Surrogate-model predictions

ML-predicted DFT-HSE06 run on h-boron nitride [P63/mmc], F–vacancy defect pair (FN–VN) finished: binding energy of the complex for F_N^0 + V_N^0 ⇌ (F_N–V_N)^0 (positive if bound) = 1.25 eV